# Neural-network predictions for materials that may not exist (not calculations)

ML-DFT-r2SCAN run on Au2CeCu4Fe9Pr2 in P6/mmm finished: electron-phonon resistivity at 300 K = 43.4 μΩ cm
ML-DFT-PBEsol run on Ir3Zn in R-3m finished: electron-phonon resistivity at 300 K = 14.2 μΩ cm
ML-DFT-r2SCAN run on CuGaLa3Mn2Zn3 in P2_1/m finished: electron-phonon resistivity at 300 K = 161 μΩ cm
ML-DFT-r2SCAN run on ErNiHg2 in Fm-3m finished: electron-phonon resistivity at 300 K = 22.3 μΩ cm
ML-DFT-r2SCAN run on CaCoGa2Ge4 in P4/mmm finished: electron-phonon resistivity at 300 K = 38.6 μΩ cm
ML-DFT-r2SCAN run on Hf27P16 in Immm finished: electron-phonon resistivity at 300 K = 107 μΩ cm
ML-DFT-PBEsol run on Al15Nb2Ti6Y in P4/mmm finished: electron-phonon resistivity at 300 K = 25.6 μΩ cm
ML-DFT-r2SCAN run on CoIr2Pd in R3m finished: electron-phonon resistivity at 300 K = 11.2 μΩ cm
ML-DFT-PBEsol run on CoRh2Sn in I4/mmm finished: electron-phonon resistivity at 300 K = 9.4 μΩ cm
ML-DFT-r2SCAN run on MgRh3 in P63/mmc finished: electron-phonon resistivity at 300 K = 29.8 μΩ cm
ML-DFT-r2SCAN run on ordered W0.5Mo1.5N3 in Cm finished: electron-phonon resistivity at 300 K = 57 μΩ cm
ML-DFT-r2SCAN run on NSc2 in P-3m1 finished: electron-phonon resistivity at 300 K = 32.1 μΩ cm
ML-PBEsol + SOC run on Ag3La8Pu3S18Ti3 in P-3m1 finished: electron-phonon resistivity at 300 K = 171 μΩ cm
ML-DFT-PBEsol run on Ge12NbNi4Ru in I4/mmm finished: electron-phonon resistivity at 300 K = 43.3 μΩ cm
ML-PBEsol + SOC run on LaAgSn in P63mc finished: electron-phonon resistivity at 300 K = 52 μΩ cm
ML-DFT-PBEsol run on Y3Ni4Pd2 in P-6 finished: electron-phonon resistivity at 300 K = 35.9 μΩ cm